KBrF6 [R-3] by ML-DFT (r2SCAN) => effective mass of a hole (m*_h) 9 m₀
cubic Ag3NbS4 [P-43m], (100) surface plane, from the bulk band edges by ML-DFT (r2SCAN) => ionisation energy 4.6 eV
Sr2Bi2Se5 [P-3m1], (0001) surface by ML-RPBE => DFT (RPBE) adsorption energy for N* 2.6 eV
tetragonal BaFGaO4Sr2 [I4/mcm], H_i, at the chemical potential limit most favorable to the defect by ML-r2SCAN with HSE06 band edges (remark: further charges may be stable) => formation energy with the Fermi level at midgap 1.0 eV
cubic Ir [Fm-3m], dilute Ag impurity by ML-DFT (r2SCAN) => enthalpy of solution from the pure element 1.6 eV
K2LaIO6 [Fm-3m], O vacancy by ML-hybrid DFT (HSE06) (remark: further charges may be stable) => ε(0/-1) − E_v 3.6 eV
PdMnS3 [R-3] by ML-DFT (r2SCAN) => E_f -0.6 eV per atom
trigonal Ag2InO4Sc [P-3m1], Bi_In by ML-r2SCAN with HSE06 band edges (remark: further charges may be stable) => ε(+1/0) − E_v 1.1 eV